# Neural-network predictions for known or invented materials (not first-principles results)

Q: What does ML-r2SCAN+rVV10 give for In2Ge3Sb2 (R3c)?
A: The bulk modulus is 50.4 GPa.